Estimates, from a fitted model

Property summary for ZnCu1.7Si0.64Ag0.25Ge0.37Se4: ML-estimated band gap E_g, 1.85 eV.
Na11Ta4KO16 is characterized by an ML-estimated band gap of 4.59 electron volts.
Q: What is the ML-estimated band gap of BaAl2Si3N3.88Cl0.12O4 (space group Cmc21)?
A: 5.0 eV.
The room-temperature ML-estimated band gap of Ag7TaSe6 comes to 0.86 electron volts.
In Co2.4V0.6O4 the ML-estimated band gap is 1.73 eV at room temperature.
The ML-estimated bandgap of Ba3FeS3.84O0.16Cl lies near 1.95 electronvolts.
At room temperature the ML-estimated E_g of InCuSe1.1S0.9 is approximately 1.22 electronvolts.
// RbYbSe2O8: ML-estimated energy gap is 3.50 electron volts
Correction: the ML-estimated band-gap energy of AgTa0.9Y0.1F6 is 5.78 eV.
RT ML-estimated band gap of CuIn0.9Ga0.1S2: 1.57 electronvolts
Pr3Ta0.7Sb0.3O7 / ML-estimated band gap / 4.15 eV
Subject: PbBiV2DyS9 ML-estimated fundamental band gap
Hi, the value is 1.8 eV.